Estimates, from a fitted model

# ML-estimated lattice constant a [nm]; ML-estimated θ_D [K]
HfInB2 (R-3m) | 0.347, 432
Tb4MgV (F-43m) | 1.05, 184
NdAsPt (I4_1md) | 0.430, 238
La2Sc (I4/mcm) | 0.526, 174
Ce6Mn23 (Fm-3m) | 0.73, 283
Ni0.89Au0.11 (Fm-3m) | 0.63, 386
Gd4Ni1.74Au0.26 (F-43m) | 1.05, 186
Y2Zn15Ge2 (R-3m) | 0.71, 346
RbSn2Cl5 (I4/mcm) | 0.83, 165
In2Ge2Au (I4/mmm) | 0.449, 195
Yb2Ru0.6Sn1.4O7 (Fd-3m) | 1.00, 457
EuSi2Pd1.68Au0.32 (I4/mmm) | 0.435, 263
Hf0.06Zr0.94MnNi (P6_3/mmc) | 0.573, 359
Pr2Ni12As7 (P63/m) | 0.92, 347
Zr2Ta2Sn (P4/mbm) | 0.72, 275
YbAsIr (F-43m) | 0.63, 215
Pd0.6125Cu0.4Mn0.975Te1.0125 (F-43m) | 0.64, 183
Gd6Bi2Os (P-62m) | 0.86, 172
Sn4.91Si0.01Pd0.95Au4.13 (P63/mmc) | 0.439, 172
LuGaSn (P6_3mc) | 0.432, 246
BP0.05N0.95 (R3m) | 0.437, 1179
Pb4Fe2S4I5 (I4/m) | 0.86, 135
TbGa3(YO3)4 (R32) | 0.98, 487
LaGa3B4O12 (R32) | 0.91, 544